crystal  space group  theory  remark  result
non-crystalline AlAsSe (atomic ratio Al:As:Se = 33:8:59)  -  ML-r²SCAN+rVV10  a learned potential made the glass  ρ 3.90 g/cm³
Ag3 F7 Te1  Cmc2$_1$, orthorhombic  ML-r2SCAN meta-GGA  -  shear modulus 7.0 GPa